Source of all values: a machine-learned model estimating the named method's output, not calculations or measurements. Some random noise has been added.

The predicted binding energy (positive if they attract) (between neutral defects) for a pair made of P at the O position and Nb at the Sc position in cubic Sc<sub>2</sub>O<sub>3</sub>, using surrogate HSE06, is about 3.68 eV.
If you need the E$_b$ for neutral pair from neutral constituents (positive if bound) for the $\mathrm{Al_{i}}$–$\mathrm{Mg_{B}}$ complex in zinc-blende BN, surrogate HSE06 gives 6.3 eV.
Within surrogate HSE06, the binding energy of the complex (neutral defects, positive means attraction) for the Au interstitial neighboring the Ti interstitial in GaSb-I comes to 0.5 eV.
The surrogate HSE06 number for the neutral-pair binding energy of the first-neighbour pair formed by a single Li adatom and the Ge-on-Mo substitution in monolayer MoSe2 is about 1.7 eV.
